README: all listed values are machine-learned estimates of what the stated method would give and should not be cited as calculations or measurements. Some random noise has been added.

Our estimated DFT (r2SCAN) estimate of the relaxed work of separation for the Pb(111)-on-HfGeO₄(112) interface carrying 0.38 ML of nitrogen (remark: not checked against measurements) is about 0.6 J/m^2.
Note that the estimated r2SCAN+rVV10 relaxed work of separation (impurity left on the energetically preferred surface) for the CuAu(101)-on-SnO₂(101) interface carrying hydrogen at 4.4 atoms per nm² (remark: this method failed a lab check: a work of adhesion's change between two substrates) is 0.98 J/m^2.
This section concerns MoS₂ monolayer containing the C_S substitutional defect and an added palladium atom on top of the layer as nearest neighbours, whose binding energy (separated minus paired, all defects neutral) in estimated hybrid DFT (HSE06) is about 2.32 eV.
The estimated hybrid DFT (HSE06) data give the neutral-interstitial binding energy for an interstitial zinc atom added to the N4V complex in diamond cubic Si (Fd-3m) as about 1.46 eV.
Applied to the Se_Ge-Au_Ge complex in diamond-cubic Ge, estimated hybrid DFT (HSE06) gives the E_b (neutral pair from neutral constituents, positive means attraction) as 1.59 eV.
For the Ba(110)-on-B-terminated VB₂(0001) interface carrying 4.0 atoms of sulfur per square nanometre (remark: this method has passed no lab check, and failed one on pairs that react), we find the estimated r2SCAN+rVV10 work of separation (relaxed, with the impurity staying on whichever surface gives the lower energy) to be about 2.7 J/m^2.
The estimated r2SCAN+rVV10 data give the relaxed separation work for the Na(110)-on-Sc₂O₃(110) interface carrying 10.3 atoms of silicon per square nanometre (remark: this method failed a lab check: a work of adhesion's change between two substrates) as about 0.86 J/m^2.
The estimated hybrid DFT (HSE06) number for the binding energy Eb (positive means attraction) for neutral defects of the Ta-W pair (Ta_i–W_i) in cubic CaF2 is 0.7 eV.
The interstitial-to-cluster binding energy that estimated hybrid DFT (HSE06) assigns to a cluster of two Be substituted next to a vacancy in diamond cubic elemental silicon (Fd-3m) after capturing nitrogen at an interstitial site (remark: all defects neutral) is about 4.6 eV.
Estimated separation energy per unit area (after relaxation, impurity kept on the side that minimizes the energy) for Au(001)/VN(110) with an amount of fluorine equivalent to 1.33 ML between film and substrate (remark: this method has passed no lab check, and failed one on pairs that react) (estimated r2SCAN+rVV10): 0.5 J/m^2.
The segregation energy (minimum dopant energy over interface sites minus its energy within the semiconductor) for phosphorus on the Si sublattice at the interface of Si(100) with an overlayer of Tl (remark: an idealized interface), according to estimated DFT (r2SCAN), is -1.0 eV.
Density functional theory with estimated DFT (r2SCAN) puts the segregation energy (final minus initial energy as the dopant leaves the semiconductor interior for the best interface site) for the selenium-on-Si substitution located at the Si(111)/ZrC boundary (remark: an idealized interface) at about -3.07 eV.
We consider one gallium atom in place of a host Si atom at the plane of contact between a-Al₂Ti₂O₇ and Si(100) (remark: an idealized interface; a learned potential made the glass), for which the estimated DFT (r2SCAN) dopant segregation energy (positive if the dopant prefers the semiconductor interior to every interface site) is 0.2 eV.
